Crystal, Space group, Theory, Shear modulus μ [GPa]
NaLi7Cr8Hf8S32, Fmm2, ML-r²SCAN, 31
La31Hf2NbPd, Pmm2, ML-r²SCAN, 15
LaYNb7Pd14Au8, R3m, ML-r²SCAN, 54
Li8Ca3In2Hg2As8, Pca21, ML-r²SCAN, 33
Sr8Ti4Ge9Mo6C9, R-3m, ML-r²SCAN, 62
Se8H8NO9Er, P-1, ML-r2SCAN+rVV10, 12
NaCa2MnV2Bi2O12, Pbca, ML-r²SCAN, 41
Ag4Au5Sn, P4/mmm, ML-r²SCAN, 18
MoRh2Cu, P2/m, ML-r²SCAN, 104
CaLa2RhO6, P21/c, ML-r²SCAN, 56
TiGeO4, Cmmm, ML-r²SCAN, 133
Co2ZrGa5, P42/m, ML-r²SCAN, 75
Er5Nb6Si9Ge5Sb2, P4mm, ML-r²SCAN, 90
Mg9Be3Te4Se2S6, Pnn2, ML-r²SCAN, 24
Sn3S2Cl2, C2/m, ML-r²SCAN, 10
Sn2SeTe, R3m, ML-r2SCAN+rVV10, 17
CaMnGe, P4/nmm, ML-r²SCAN, 45
MgGaV4O12, P2/m, ML-r²SCAN, 47
CaAc3BiS6, P2, ML-r²SCAN, 30
Sr2CrGeO6, C2/m, ML-r2SCAN+U, 98
Li2B2S5, Cmcm, ML-r2SCAN+rVV10, 9
Ga15ReON15, Cm, ML-r²SCAN, 99
Sc4InI5, C2/m, ML-PBEsol, 15
SrZrFe4Sc2, P-6m2, ML-r²SCAN, 33
ScSbO4, P-421m, ML-r²SCAN, 101
EuBeSn2P2, I4mm, ML-r2SCAN+rVV10, 31
Na2GaIO6, P2/c, ML-r²SCAN, 58
C2H6O2, P212121, ML-r2SCAN+rVV10, 8
NdMg11, I41/amd, ML-r²SCAN, 29
Ti3Se4, Immm, ML-r²SCAN, 50
YSnGe3Pd3Rh4, Imm2, ML-r²SCAN, 59
La6SiHg2Se3, C2/m, ML-r2SCAN+rVV10, 28